Mn6O5F7 (C2)
functional: ML-r²SCAN+U
Poisson's ratio (μ): 0.342

Hf2ON2 (P-3c1)
functional: ML-DFT (r2SCAN)
Poisson's ratio (μ): 0.326

intermetallic ScHf2 (Cmcm)
functional: ML-DFT (r2SCAN)
Poisson's ratio (μ): 0.242

Hf2Nb12AlGe9O (P4/mmm)
functional: ML-DFT (r2SCAN)
Poisson's ratio (μ): 0.276

La2AlGe3 (lanthanum aluminum germanide) (Imm2)
functional: ML-DFT (r2SCAN)
Poisson's ratio (μ): 0.290

NaCrTi2O6 (sodium chromium titanium oxide) (C2/c)
functional: ML-r²SCAN+U
Poisson's ratio (μ): 0.290

Y5Pd4Sn (P4/mmm)
functional: ML-DFT (r2SCAN)
Poisson's ratio (μ): 0.341

Ga2MnF8 (C2/m)
functional: ML-r²SCAN+U
Poisson's ratio (μ): 0.330

Sr2Rh6Sb (strontium rhodium antimonide) (C2/m)
functional: ML-DFT (r2SCAN)
Poisson's ratio (μ): 0.326

ZnAl4Nd2O10 (zinc aluminum neodymium oxide) (P2_1/c)
functional: ML-r²SCAN+U
Poisson's ratio (μ): 0.289

Y3PdAgAuIn3 (P-6)
functional: ML-DFT (r2SCAN)
Poisson's ratio (μ): 0.299

intermetallic La2CaIn2 (C2/m)
functional: ML-DFT (r2SCAN)
Poisson's ratio (μ): 0.289

InHf4Se8 (indium hafnium selenide) (F-43m)
functional: ML-DFT (r2SCAN)
Poisson's ratio (μ): 0.317

RbBF4 (Pnma)
functional: ML-DFT (r2SCAN)
Poisson's ratio (μ): 0.329

intermetallic Zn6Ga9PdRh2 (Cc)
functional: ML-DFT (r2SCAN)
Poisson's ratio (μ): 0.338

Ti2AsN (Cmcm)
functional: ML-DFT (r2SCAN)
Poisson's ratio (μ): 0.243

intermetallic Hf3Ga3Al (Cmcm)
functional: ML-DFT (r2SCAN)
Poisson's ratio (μ): 0.250

RhMoO4F (P2/m)
functional: ML-DFT (r2SCAN)
Poisson's ratio (μ): 0.320

intermetallic La2Rh3AuCu4 (P-4m2)
functional: ML-DFT (r2SCAN)
Poisson's ratio (μ): 0.390

ZrTi2AlB8 (zirconium titanium aluminum boride) (P6/mmm)
functional: ML-DFT (r2SCAN)
Poisson's ratio (μ): 0.173

VCo11Si4 (vanadium cobalt silicide) (R-3m)
functional: ML-DFT (r2SCAN)
Poisson's ratio (μ): 0.305

MgP2O6 (C2/c)
functional: ML-r²SCAN+U
Poisson's ratio (μ): 0.227

InPSe3Te (P1)
functional: ML-r²SCAN+rVV10
Poisson's ratio (μ): 0.269

Zr3Zn2Ni3AuC (Immm)
functional: ML-DFT (r2SCAN)
Poisson's ratio (μ): 0.318